| Crystal | Method | Remark | Schottky barrier to the conduction band [eV] |
|---|---|---|---|
| NiSi(001) [Pnma] contact to CdO(100) [Fm-3m], lattice match 2 | ML-r2SCAN+rVV10 with HSE06 band edges | this method failed a lab check | -1.04 |